{"compound": "SmPdAsO6", "space_group": "P312", "method": "ML-r²SCAN", "static relative permittivity": 13.7}
{"compound": "Ruddlesden–Popper Sr4Ti3O10", "method": "ML-r²SCAN", "lattice contribution to the thermal conductivity at 300 K (directional average, single isotope per element, r2SCAN + BTE) [W m⁻¹ K⁻¹]": 3.9}
{"compound": "Fm-3m KCl(110) on R-3m RbNdS2(10-14)", "method": "ML-r2SCAN+rVV10 with HSE06 band edges", "remark": "4f levels left out", "VBO (KCl relative to RbNdS2) [eV]": -2.36}
{"compound": "K0.5Ag0.5NbO3/CaTiO3 on LaAlO3(001)", "method": "an ML model of a dielectric-dependent hybrid+SOC", "remark": "this method failed a lab check", "VBO (K0.5Ag0.5NbO3 relative to CaTiO3) [eV]": 0.74}
{"compound": "amorphous As40Ga30Te18Se12", "method": "ML-r2SCAN with HSE06's shift", "remark": "a learned potential made the glass; this method failed a lab check", "estimated Tauc gap [eV]": 0.98}
{"compound": "W(110) on K2NiF4-type Sr2TiO4(001)", "method": "ML-r2SCAN+rVV10 with HSE06 band edges", "n-type Schottky barrier [eV]": -0.19}
{"compound": "Pt5CuAl2", "space_group": "Cmmm", "system": "(111)-oriented surface", "method": "ML-RPBE", "electron work function [eV]": 4.69}
{"compound": "BaCu3NbO5", "space_group": "Pc", "system": "O vacancy, in the growth that favours it most", "method": "ML-r2SCAN with HSE06 band edges", "remark": "further charges may be stable", "formation energy (EF = Eg/2) [eV]": 2.41}
{"compound": "In0.25Al0.75N/Al0.75Ga0.25N heterojunction on Al0.1875Ga0.8125N(0001)", "method": "ML-HSE06+SOC", "remark": "this method failed a lab check", "VBO (In0.25Al0.75N relative to Al0.75Ga0.25N) [eV]": 0.29}
{"compound": "Cr2Br3Cl3", "space_group": "R32", "method": "ML-HSE", "estimated electronic band gap [eV]": 2.89}
{"compound": "Rb3Li3Sb2", "space_group": "R-3m", "method": "ML-r2SCAN+rVV10", "effective mass (holes) [mₑ]": 1.51}
{"compound": "Si/Si0.75Ge0.125Sn0.125 heterojunction on Ge(001)", "method": "ML-HSE06+SOC", "remark": "this method failed a lab check", "CBO (Si0.75Ge0.125Sn0.125 relative to Si) [eV]": 0.39}
{"compound": "Rb2FeAlO6", "space_group": "P4/mmm", "method": "ML-r2SCAN+U", "K0 [GPa]": 102}
{"compound": "Nb2Fe2BAs3Rh3", "space_group": "P-42m", "method": "ML-r²SCAN", "intraband plasma frequency [eV]": 1.90}
{"compound": "Fe(OH)2", "space_group": "P-3m1", "method": "ML-r2SCAN+U+rVV10", "formation energy from the elements [eV/atom]": -1.24}
{"compound": "amorphous Mg69Se29Al2 oxide", "method": "ML-r²SCAN", "remark": "a learned potential made the glass", "formation energy per atom (ΔEf) [eV/atom]": -2.47}
{"compound": "Zn8Au", "space_group": "P-31m", "system": "(2-1-12)-oriented surface", "method": "ML-r²SCAN", "electron work function [eV]": 4.30}
{"compound": "VGe2 on 4H-SiC(000-1)", "method": "ML-r²SCAN", "interfacial energy γ [J/m^2]": 2.01}
{"compound": "Fr7Ca4Y7Hg7P2Se22", "space_group": "P-1", "method": "ML-r2SCAN and r2SCAN+rVV10", "ion-clamped dielectric constant": 5.92}
{"compound": "Co2MnSi(111) (Fm-3m)/KNdS2(10-14) (R-3m)", "method": "ML-r2SCAN+rVV10 with HSE06 band edges", "remark": "this method failed a lab check; 4f levels left out", "n-type Schottky barrier [eV]": 0.57}
{"compound": "P-4m2 AlInAs2(112) [zincblende (110)] on P41212 MgAs4(100)", "method": "ML-r2SCAN+rVV10 with HSE06 band edges", "VBO (AlInAs2 relative to MgAs4) [eV]": -0.27}
{"compound": "a-Si21.1B11.5Ba7.2O47.6N12.7", "method": "ML-r2SCAN with HSE06's shift", "remark": "a learned potential made the glass; this method failed a lab check", "estimated Tauc gap [eV]": 5.44}
{"compound": "Ga5Pd10Sn4Sb", "space_group": "I4mm", "system": "neutral Sn vacancy (V_Sn), μ_Sn at the Sn-rich limit", "method": "ML-r²SCAN", "E_f [eV]": 0.85}
{"compound": "Au(110) (Fm-3m)/CaPtO3(001) (Cmcm)", "method": "ML-r2SCAN+rVV10 with HSE06 band edges", "remark": "this method failed a lab check", "n-type Schottky barrier [eV]": 1.77}